compound  space group  theory  resistivity times mean free path along best axis [×10⁻¹⁶ Ω m²]
SrMg4Ag4  I4/m  ML-r2SCAN meta-GGA  12
YbZnSn  P6_3mc  ML-r2SCAN meta-GGA  40
LaTaRu  P4/nmm  ML-r2SCAN meta-GGA  9
InCuAl  P-62m  ML-r2SCAN meta-GGA  10
U2Pt  Pnma  ML-r2SCAN meta-GGA  20
Hf2Au  Cmmm  ML-r2SCAN meta-GGA  17
NiRh2Ag  I4/mmm  ML-r2SCAN meta-GGA  8
ScZr3Mn8  Cm  ML-r2SCAN meta-GGA  21
Sr3Pd2In4  C2/m  ML-r2SCAN meta-GGA  16
Mn9Ni3Pd8Rh4  P-3m1  ML-r2SCAN meta-GGA  15
Ag2In2AsO6  C2/m  ML-r2SCAN+U  31
Nb3Cr2Co3B6Mo  P-6  ML-r2SCAN meta-GGA  18
Ca2Rh3  P4/mmm  ML-r2SCAN meta-GGA  9
Y5Sc5As6  I4cm  ML-r2SCAN meta-GGA  25
Ni3Sn3Ge6IrPd27  Cmmm  ML-r2SCAN meta-GGA  22
Sr2Pt4Zn3Bi  P-4m2  ML-r2SCAN meta-GGA  15
V2Pd8Ga  C2/m  ML-r2SCAN meta-GGA  18
TiFeAl6  P4/mmm  ML-r2SCAN meta-GGA  18
Mg2PtSi  R3m  ML-r2SCAN+rVV10  12
ZrNbCu3Au3  I4mm  ML-r2SCAN meta-GGA  12
Y3CrC3  Cmcm  ML-r2SCAN meta-GGA  23
PdS  I4_1md  ML-r2SCAN meta-GGA  96
YPt2Sn2  P4/nmm  ML-r2SCAN meta-GGA  12
CrMn2Co  P4/mmm  ML-r2SCAN meta-GGA  22